Estimates for ideal, clean interfaces

formula & method & remark & interfacial work of separation [J/m2] \\
\hline
hexagonal Nb2AlC(0001) grown on cubic ScPt3(100) & ML-estimated r²SCAN+rVV10 & - & 5.75 \\
Cmc21 MoP2(010) on P3221 SiO2(10-10) & ML-estimated r²SCAN+rVV10 & this method failed a lab check: work of separation & 1.75 \\
cubic LuMg(100) grown on hexagonal indium nitride (11-20) & ML-estimated r²SCAN+rVV10 & this method failed a lab check: work of separation & 3.38 \\
gallium selenide (0001) (P63/mmc) grown on cubic barium sulfide (100) & ML-estimated r²SCAN+rVV10 & - & 0.3 \\
tetragonal Nb5Ge3(110) grown on cubic YMg(100) & ML-estimated r²SCAN+rVV10 & - & 2.74 \\
orthorhombic copper germanium telluride (101) grown on cubic carbon(111) & ML-estimated r²SCAN+rVV10 & this method failed a lab check: work of separation & 2.75 \\
tetragonal Nb4O5(101) grown on rhombohedral sodium yttrium sulfide (0001) & ML-estimated r²SCAN+rVV10 & this method failed a lab check: work of separation & 1.26 \\
Fm-3m Co2FeSi(110) on I41/amd TiO2(112) & ML-estimated r²SCAN+rVV10 & this method failed a lab check: work of separation & 1.03 \\